Properties predicted by machine learning:

ML-r2SCAN+rVV10 run on molybdenum ditelluride monolayer/platinum(100) interface finished: unrelaxed work of adhesion = 1.73 J/m^2
ML-hybrid DFT (HSE06) run on hexagonal BaGa₂O₄ [P6₃] finished: E_form = -2.31 eV/atom